# Surrogate-model predictions for possibly hypothetical materials (not simulated directly)

| Compound | Symmetry | System | Functional | EA [eV] |
|---|---|---|---|---|
| (110) Y2HfO5 surface | Cmcm | from the bulk band edges | ML-HSE06 | 0.99 |